# Estimates from a network trained on simulations (not first-principles results)

[ML-DFT (r2SCAN)] Ag6Ba4Ca8In3 (P3m1, no. 156): estimated E_gap = 0.00 eV
[ML-r2SCAN+rVV10] Br6KRb2Sc (P2_1/c, no. 14): estimated E_gap = 3.89 eV
[ML-DFT (r2SCAN)] Sc4SiC2 (Cmcm): estimated E_gap = 0.00 eV
[ML-DFT (r2SCAN)] CaF15Sb3 (P2_12_12_1, no. 19): estimated E_gap = 4.85 eV